Calculated results with some random noise added

The 1NN complex of N at a site normally held by O with an interstitial F atom in bixbyite In2O3 in Ia-3 was studied in approximate HSE06 (remark: N_O–F_i(0) can rearrange into a lower defect; the host may rearrange around N_O–F_i(0); N_O–F_i can rearrange into a lower defect), where its CBM-referenced depth of ε(0/-1) equals 0.38 eV.
A vacancy left by a missing B atom paired with the N-on-B substitution at nearest-neighbour distance in hexagonal BN was studied in approximate HSE06 (remark: N_B–v_B(+3) can rearrange into a lower defect; a lower state of N_B–v_B(+3) may be missing; N_B–v_B(+3) may not be converged; N_B–v_B(+2) may not be converged), where its transition level below conduction band (+3/+2) equals 4.89 eV.
Within approximate HSE06, the nearest-neighbour configuration of Mg substituting for Si and C occupying one Si site in 4H-SiC is found to have a -1/-2 level below the conduction band minimum of 1.8 eV.
A complex of aluminum replacing a germanium atom and a nitrogen atom occupying an oxygen site in rutile GeO2 in P42/mnm was studied in approximate HSE06, where its -1/-2 transition level relative to the CBM (downward) equals 0.68 eV.